ML-DFT-r2SCAN predicts that Sc4FeMg3 [Fmmm] has a ħω_p of 3.1 eV.

ML-DFT-r2SCAN predicts that a neutral missing Ba atom in Mg6Ca5Ba [Cmmm] (barium-rich environment) has an energy of formation of 1.5 eV.

ML-DFT-r2SCAN gives Ba3Ge2O2 [P2_1/m] a bulk modulus K of 40 GPa.

an ML model of a dielectric-dependent hybrid + spin-orbit coupling predicts that the β-(AlxGa1−x)2O3 (x = 0.75)/β-(AlxGa1−x)2O3 (x = 0.375) interface on a (010) β-AlGaO3 substrate (remark: this method failed a lab check) has a conduction band step from β-Al1.5Ga0.5O3 to β-Al0.75Ga1.25O3 of -0.7 eV.

ML-r2SCAN+rVV10 gives Pb(111) on VC(110) (rock salt structure) (remark: this method failed a lab check) a work of interfacial separation per unit area of 2.0 J m-2.

ML-DFT-r2SCAN predicts that NaZn13-type Cu13La has a modulus of elasticity in shear of 46 GPa.

ML-r2SCAN+U and HSE06 gives MoCoInAlO6 [P-1] an ε(0) of 15.

ML-r2SCAN+rVV10 predicts that BiRu5Ti5 [P3m1] has a modulus of elasticity in shear of 82 GPa.

ML-DFT-r2SCAN predicts that MgCd2P2O8 [P2_1/c] has an optical dielectric constant of 2.9.

ML-DFT-r2SCAN predicts that CaRbGe4As3 [C2] has a modulus of elasticity in shear of 21 GPa.

ML-r2SCAN+rVV10 predicts that Na2P3 [Fmmm] has an electron effective mass m* of 0.5 m_e.

ML-r2SCAN+U+rVV10 gives Tl2AsBr4H2 [I4/mmm] a ΔH_f of -0.5 eV atom⁻¹.

ML-RPBE predicts that the C11H14N2O2(001) surface [C2/c] has a RPBE adsorption energy of H of 0.7 eV.

ML-DFT-r2SCAN gives the BeSrO2(301) surface [Pnma] a VBM depth below vacuum of 4.7 eV.

ML-r2SCAN+rVV10 predicts that Al2MgGeN4 [Cmc2_1] (temperature: 300) has a Tr(κ_L)/3 of the isotopically pure material at 300 K (BTE, r2SCAN functional) of 108 W/(m·K).

ML-DFT-r2SCAN gives PaNa5Rb2GeSb2O13 [P2_1/c] (remark: without LO-TO splitting) a highest Γ-point phonon frequency of 796 cm^-1.

ML-DFT-r2SCAN predicts that the GdY8Si8Ir2Rh2(112) surface [Cmmm] has a WF of 3.5 eV.

ML-r2SCAN with HSE06 band edges gives Cr3Ga on top of Si(111), with interfacial Te (remark: this method failed a lab check) a φ_Bn of 0.3 eV.

ML-r2SCAN+rVV10 predicts that amorphous 53TiO2·47HfO2 (remark: a learned potential made the glass) has an elastic modulus (E) of 136 GPa.

ML-r2SCAN+rVV10 predicts that amorphous 84Al2O3·16Bi2O3 (remark: a learned potential made the glass) has a density of 4.4 g/cm^3.

ML-r2SCAN with HSE06's shift gives amorphous Al0.67Si0.33O0.764N0.6 (remark: a learned potential made the glass; this method failed a lab check) a predicted Tauc optical gap of 4.9 eV.

ML-DFT-HSE06 predicts that a substitutional Li impurity at the Zn site in zinc gallium sulfide [I-4] (remark: further charges may be stable) has an acceptor ionization energy (1-/0) of 0.4 eV.

ML-DFT-r2SCAN gives amorphous Sn38Se34Ge28 oxide (remark: a learned potential made the glass) a DC dielectric constant of 10.

ML-r2SCAN+rVV10 predicts that Au(001) on LaInO3(010) (orthorhombic perovskite type) (remark: this method failed a lab check) has a work of interfacial separation per unit area of 1.6 J m-2.